Every entry in this file is a machine-learned estimate of what the listed functional would return, not a calculated or measured result. Some random noise has been added.

In ML-predicted HSE06, the total vacancy-dopant binding energy associated with a dopant-vacancy complex of composition Ge3ZnV in silicon (remark: all defects neutral) is 3.4 eV.
For Be substituting for Si at the interface that Si(001) forms with amorphous Zn0.7Zr0.3O1.3 (remark: an idealized interface; a learned potential made the glass), ML-predicted r2SCAN gives the interface segregation energy (lowest-energy interface site minus semiconductor bulk site) as -1.02 eV.
The ML-predicted HSE06 prediction for the neutral complex binding energy of a defect pair in WSe2 (P63/mmc) with a vacancy on the Se sublattice next to Ag occupying one W site is about 1.7 eV.
Our ML-predicted HSE06 estimate of the defect-pair binding energy for the Te_S substitutional defect with an extra Mo atom on the monolayer as its nearest neighbour in monolayer MoS2 (remark: all defects neutral) is 0.0 eV.
Applied to Ca at a site normally held by Si directly beside a single P atom replacing Si in silicon, ML-predicted HSE06 gives the neutral-state binding energy as about 1.9 eV.
